Estimated by a model fitted to DFT

1. tetragonal Ba2ZrO4(001) with a rock-salt InTe(100) overlayer: ML-estimated r2SCAN+rVV10 (remark: this method failed a lab check: work of separation) work of separation 0.72 J/m²
2. fcc Au(110) with a hexagonal Ti(0001) overlayer: ML-estimated r2SCAN+rVV10 work of separation 4.06 J/m²
3. cubic KHgF3(110) with a hexagonal Co(0001) overlayer: ML-estimated r2SCAN+rVV10 (remark: this method failed a lab check: work of separation) work of separation 1.71 J/m²
4. cubic YZn(100) with a tetragonal Hf2Si(001) overlayer: ML-estimated r2SCAN+rVV10 work of separation 3.19 J/m²
5. Pnma Ir2Si(100) on P-3m1 Sm2O2S(01-11): ML-estimated r2SCAN+rVV10 (remark: this method failed a lab check: work of separation) work of separation 1.93 J/m²
6. orthorhombic FeSe2(001) with a tetragonal Sn(100) overlayer: ML-estimated r2SCAN+rVV10 (remark: this method failed a lab check: work of separation) work of separation 1.13 J/m²
7. antifluorite Na2Te(111) with a bcc W(110) overlayer: ML-estimated r2SCAN+rVV10 (remark: this method failed a lab check: work of separation) work of separation 0.63 J/m²
8. tetragonal Fe2B(101) with a tetragonal Ni2B(101) overlayer: ML-estimated r2SCAN+rVV10 work of separation 4.89 J/m²